Values estimated by a neural network (not simulated directly)

elemental bismuth-II, Rh in dilute solid solution by ML-r2SCAN+rVV10 => solution energy relative to the elemental solute 0.7 eV